Machine-learning estimates, not calculations

Formula & Symmetry & Case & Theory & Remark & (0/+) donor level above the valence band [eV] \\
\hline
monoclinic HfO2 & P21/c & S on O's site next to interstitial Fe & estimated DFT-HSE06 & shallow levels aren't counted & 3.57 \\